Surrogate-model predictions

Crystal, Functional, Remark, Result
W(110)/Mo2N(100), ML-predicted r2SCAN+rVV10, "this method has passed no lab check, and failed one on pairs that react", separation work 4.47 J/m^2
film of TaRu(111) (P4/mmm) on PrPt2(100) (Fd-3m), ML-predicted r2SCAN+rVV10, -, ideal work of separation (W_sep) 4.18 J/m^2
film of Dy(0001) (P63/mmc) on YH2(111) (Fm-3m), ML-predicted r2SCAN+rVV10, -, ideal work of separation (W_sep) 1.99 J/m^2
P4/mbm Hf3Si2(111) on I4/m Zr5Te4(110), ML-predicted r2SCAN+rVV10, -, ideal work of separation (W_sep) 2.04 J/m^2
film of ZrSiO4(110) (I41/amd) on Na4OI2(001) (I4/mmm), ML-predicted r2SCAN+rVV10, -, ideal work of separation (W_sep) 0.37 J/m^2
F-43m VFeSb(110) on Pnma YScO3(001), ML-predicted r2SCAN+rVV10, -, ideal work of separation (W_sep) 2.37 J/m^2
I41/amd ScVO4(110) on I4/mcm RbN3(101), ML-predicted r2SCAN+rVV10, -, ideal work of separation (W_sep) 0.69 J/m^2
film of PtSe2(0001) (P-3m1) on Sc2Se3(001) (Fddd), ML-predicted r2SCAN+rVV10, this method failed a lab check: work of separation, ideal work of separation (W_sep) 0.36 J/m^2